Machine-learning estimates, not calculations

A complex of substitutional F on the C sublattice and Sn at a C site in 4H-SiC was studied in estimated HSE06, where its energy gain upon F_C(0) + Sn_C(0) → F_C–Sn_C(0) equals 1.68 eV.

Within ML-HSE06, the nearest-neighbour pair of an interstitial N atom and one Mn atom in an interstitial position in monoclinic HfO2 (space group P21/c) is found to have a binding energy (positive if they attract) (Fermi level at the host's own trapped hole's level) of -2.62 eV.